Machine-learning estimates, not calculations

1. Sc(0001) on Ta-ended TaN(10−11) (tungsten carbide structure): estimated r2SCAN+rVV10 (remark: this method has passed no lab check, and failed one on pairs that react) work of separation 3.7 J/m²
2. cubic ScF3 (110)/cubic Rb2S (110) interface: estimated r2SCAN+rVV10 work of separation 1.1 J/m²
3. Fm-3m LaBi(100) on Pm-3m BaNbO3(100): estimated r2SCAN+rVV10 work of separation 1 J/m²
4. tetragonal TaNi2 (110)/tetragonal Mo2N (100) interface: estimated r2SCAN+rVV10 work of separation 4.2 J/m²
5. Cu3Au (111) in contact with Mo2N (101) (anti-anatase type): estimated r2SCAN+rVV10 (remark: this method has passed no lab check, and failed one on pairs that react) work of separation 2.7 J/m²
6. hexagonal AlB2 (10-12)/cubic TmAu (110) interface: estimated r2SCAN+rVV10 work of separation 2.7 J/m²
7. Pt3Sn (111) in contact with Li2O (111) (antifluorite type): estimated r2SCAN+rVV10 (remark: this method failed a lab check: a work of adhesion's change between two substrates) work of separation 0.7 J/m²
8. Au (111) in contact with Ti-terminated Ti2AlC (0001) (211 MAX type): estimated r2SCAN+rVV10 (remark: this method has passed no lab check, and failed one on pairs that react) work of separation 4.3 J/m²
9. cubic Rh (100)/orthorhombic HfSi2 (010) interface: estimated r2SCAN+rVV10 work of separation 5.5 J/m²
10. HfO2 (110) [Pca2_1]/orthorhombic BaMgF4 (010) interface: estimated r2SCAN+rVV10 work of separation 1.1 J/m²
11. cubic LiZn (100)/orthorhombic NbB (010) interface: estimated r2SCAN+rVV10 work of separation 2.9 J/m²
12. Rh(111) on V2C(110) (ζ-Fe2N structure): estimated r2SCAN+rVV10 (remark: this method has passed no lab check, and failed one on pairs that react) work of separation 5.3 J/m²
13. cubic TaIr3 (100)/cubic ThSe (100) interface: estimated r2SCAN+rVV10 work of separation 3.3 J/m²
14. Pnma FeB(001) on P63/mmc Sr(10-11): estimated r2SCAN+rVV10 work of separation 1.8 J/m²
15. P-3m1 Co2AlSi2(01-11) on P4mm PbTiO3(100): estimated r2SCAN+rVV10 (remark: this method failed a lab check: work of separation) work of separation 1.6 J/m²
16. Fm-3m Co2MnSi(111) on P63/mmc Ti3Al(0001): estimated r2SCAN+rVV10 work of separation 4.6 J/m²